Approximate values from a learned model for real and hypothetical materials

monoclinic Be₄N₄Ti [C2/c], aluminum incorporated on the titanium sublattice
functional: ML-r2SCAN with HSE06 band edges
remark: further charges may be stable
(0/−1) acceptor level below the conduction band: 2.83 eV

hexagonal BaKO₉P₃ [P6̄c2], barium-on-potassium antisite
functional: ML-DD-RSH-CAM
remark: further charges may be stable
(0/−1) acceptor level below the conduction band: 1.71 eV

rhombohedral Bi₂STe₂ [R3̄m], tin incorporated on the bismuth sublattice
functional: ML-r2SCAN+rVV10 with HSE06 band edges
remark: further charges may be stable
(0/−1) acceptor level below the conduction band: 0.54 eV

AgInTe2 [I-42d], As on Te's site
functional: ML-r2SCAN+rVV10 with HSE06 band edges
remark: further charges may be stable
(0/−1) acceptor level below the conduction band: 0.82 eV